## Pd(100)/monolayer GaS
ML-r²SCAN+rVV10 results
unrelaxed work of adhesion: 1.33 J/m^2

## amorphous SiO$_2$/HfO$_2$ interface with 10.9×10¹⁴ thorium atoms per cm² added as an oxide layer
ML-r2SCAN results
remark: a learned potential made the glass; this method failed a lab check; the HfO2 is largely crystalline
shift in threshold voltage: -0.413 V

## tetragonal Ba$_3$AlSbO$_7$ (I4mm, tetragonal)
ML-r2SCAN results
modulus of rigidity: 62 GPa

## MgF$_2$(100) covered by Tl(0001)
ML-r²SCAN+rVV10 with HSE06 band edges results
Schottky barrier Φ$_n$: 1.61 eV

## hexagonal MnIn$_2$AlO$_6$ (P$\bar{6}$m2, hexagonal)
ML-r²SCAN+U results
B$_0$: 195 GPa

## tetragonal LaYIr$_2$P$_2$O$_2$(203) surface (P4mm, tetragonal)
ML-r2SCAN results
work function: 3.56 eV

## tetragonal BaRhSn$_2$Ge (I4mm, tetragonal)
ML-PBEsol results
B$_0$: 74 GPa

## triclinic HgAgSeF (P$\bar{1}$, triclinic)
ML-r2SCAN results
electron effective mass: 0.36 mₑ

## orthorhombic TaAlSi (Imma, orthorhombic)
ML-PBEsol results
estimated energy band gap: 0.00 eV

## hexagonal TaNb$_5$C$_6$(0001) surface (P6$_3$/mcm, hexagonal)
ML-r2SCAN results
surface energy γ: 3.18 J/m^2

## monoclinic NiTh$_2$S$_4$ (P2$_1$, monoclinic)
ML-r2SCAN results
B$_0$: 89 GPa

## CaHI(001)/WSe$_2$(0001) heterointerface
ML-r²SCAN+rVV10 with HSE06 band edges results
valence-band edge of CaHI above that of WSe$_2$: -1.64 eV

## amorphous SiSrMgO$_x$ (Si:Sr:Mg = 50:36:14)
an ML model of a learned potential results
volumetric mass density: 3.32 g/cm^3

## In$_{0.25}$Al$_{0.75}$As$_{0.8125}$Sb$_{0.1875}$/In$_x$Al$_{1-x}$As (x = 0.25), coherently strained to (001)-oriented InP
ML-HSE06 + SOC results
remark: this method failed a lab check
conduction-band edge of In$_{0.25}$Al$_{0.75}$As above that of In$_{0.25}$Al$_{0.75}$As$_{0.8125}$Sb$_{0.1875}$: -0.06 eV

## rhombohedral NaAsS$_2$ (R$\bar{3}$m, rhombohedral)
ML-G0W0 with spin-orbit coupling results
estimated energy band gap: 1.65 eV

## monoclinic RbAgFe$_2$S$_4$ (Pc, monoclinic)
ML-HSE06 results
ΔH$_f$: -0.77 eV/atom

## CaO(100) with a CoPt(001) overlayer, fit 2
ML-r²SCAN+rVV10 results
remark: this method failed a lab check
interfacial work of separation: 1.10 J/m^2

## monoclinic Am(IO$_3$)$_3$ (P2$_1$/c, monoclinic)
ML-HSE06 results
ε$_∞$: 3.67

## In$_3$Ti gate on amorphous Al$_2$O$_3$
ML-r2SCAN results
remark: a learned potential made the glass; this method failed a lab check
Φ$_m$,eff: 4.05 eV

## tetragonal Si$_2$MoP (I$\bar{4}$2d, tetragonal)
ML-r²SCAN+rVV10 results
modulus of rigidity: 71 GPa

## CuBS$_2$(101) with a WSi$_2$(101) overlayer
ML-r²SCAN+rVV10 results
remark: this method failed a lab check
interfacial work of separation: 1.58 J/m^2

## rhombohedral ZnSnS$_2$(10$\bar{1}$4) surface (R$\bar{3}$m, rhombohedral)
ML-r2SCAN results
IP: 4.52 eV

## rhombohedral Rb$_4$CdP$_2$(0001) surface (R$\bar{3}$m, rhombohedral)
ML-r2SCAN results
IP: 2.30 eV

## cubic Mg$_{14}$Zn$_4$In$_{12}$O$_{35}$ (F23, cubic)
ML-HSE06 results
estimated energy band gap: 0.04 eV

## amorphous Ge–Se (54 at.% Ge and 46 at.% Se)
an ML model of a learned potential results
volumetric mass density: 4.67 g/cm^3

## VCrNiIr (Pmmm)
ML-r2SCAN results
B$_0$: 214 GPa

## amorphous S26Si17Te52Sb5
ML-r²SCAN+rVV10 results
remark: a learned potential made the glass
Young's modulus E: 16.0 GPa

## triclinic AlMo$_6$O$_8$ (P1, triclinic)
ML-PBEsol results
modulus of rigidity: 70 GPa

## triclinic Tl$_3$InSn$_3$O$_{12}$ (P$\bar{1}$, triclinic)
ML-r2SCAN results
modulus of rigidity: 62 GPa

## monoclinic LiCe$_2$Os$_3$(201) surface (C2/m, monoclinic)
ML-r2SCAN results
surface energy γ: 1.28 J/m^2

## tetragonal K$_4$Rb$_6$Ge$_5$O$_{10}$ (I$\bar{4}$m2, tetragonal)
ML-r²SCAN+rVV10 results
estimated energy band gap: 2.29 eV

## a-SiO$_2$/a-HfO$_2$ heterostructure with a ternary oxide interlayer of 75 cation% Sn and 25 cation% Rb
ML-r2SCAN results
remark: a learned potential made the glass; this method failed a lab check; the HfO2 is largely crystalline
shift in threshold voltage: -0.588 V